These calculated values have been blurred a little, so none is exact

A Sb–C defect pair (Sb_Si–C_i) in diamond cubic Si was studied in approximate HSE, where its binding energy (positive if they attract) (Sb_Si(+1) + C_i(+1) → Sb_Si–C_i(+2)) equals 0.16 eV. Ca on Hf's site next to Nb on Hf's site in monoclinic HfO2 [P21/c] was studied in approximate HSE (remark: the host may rearrange around Ca_Hf–Nb_Hf(+1); the host may rearrange around Ca_Hf(0)), where its binding energy (positive if they attract) (Ca_Hf(0) + Nb_Hf(+1) → Ca_Hf–Nb_Hf(+1)) equals -0.04 eV. A B–Sn defect pair (B_Ge–Sn_Ge) in zinc-blende SiGe (compositionally ordered alloy) was studied in approximate HSE (remark: B_Ge–Sn_Ge(-1) can rearrange into a lower defect; Sn_Ge(0) can rearrange into a lower defect), where its binding energy (positive if they attract) (between neutral defects) equals 0.21 eV.